Learned estimates of DFT results for real and hypothetical materials (not simulated directly).

With ML-r2SCAN, we obtain for orthorhombic CoLi2S2 (Ibam, No. 72) (temperature: 300 K) a median mean free path of heat-carrying phonons of 33.9 nm.

With ML-HSE06+D3, we obtain for FrLiPbS2 (C2/m) an average volume per atom of 29.4 A^3/atom.

With ML-r2SCAN, we obtain for tetragonal CuO5S8 (P-42m, No. 111) an estimated lowest direct bandgap of 0.82 eV.

With ML-r2SCAN, we obtain for half-Heusler NiTiSi an αe of 8.5 Å³ per formula unit.

With ML-r2SCAN, we obtain for AlRh2 (I41/amd) a lowest principal unscreened plasma frequency of 3.07 eV.

Calculations on trigonal Al2Ir2Ru4ZrCr2Si (P-3m1, No. 164) with ML-r2SCAN yield a mass per unit volume of 10.7 g/cm³.

Calculations on tetragonal HgI2 (P42/nmc, No. 137) with ML-r2SCAN+rVV10 yield a mh (∥ ab) of 1.00 m₀.

With ML-r2SCAN, we obtain for triclinic ordered Ba0.5Sr0.5O2 (P1, No. 1) an average longitudinal optical (LO) phonon energy of 40.6 meV.